Surrogate-model predictions

ML-HSE run on rutile TiO2 (space group #136), Va_O–Li_Ti complex (remark: shallow levels aren't counted) finished: charge-state transition level (+1/-1) under the CBM = 2.56 eV
surrogate HSE run on monoclinic Ga2O3, Ga_i–F_O complex (remark: shallow levels aren't counted) finished: charge-state transition level (+4/+2) under the CBM = 1.14 eV
ML-predicted HSE run on monoclinic HfO2 (space group #14), defect pair of a vanadium interstitial defect and an aluminum atom occupying a hafnium lattice site (remark: shallow levels aren't counted) finished: charge-state transition level (+2/+1) referenced to the VBM = 2.91 eV
ML-HSE run on cubic Y2O3, Va_O–Zn_Y complex finished: association energy (energy released on pairing) for (Zn_Y-Va_O)^+1 from Zn_Y^-1 + Va_O^+2 = 1.64 eV